Machine-learning estimates, not calculations

C15 NdPt₂(110) on a cubic InSb(110) substrate; ML-estimated r2SCAN+rVV10 (remark: this method failed a lab check: work of separation); work of separation W_sep 1.9 J m-2
cubic Cu₃TaS₄(110) on a cubic LuNiSb(110) substrate; ML-estimated r2SCAN+rVV10; work of separation W_sep 1.4 J m-2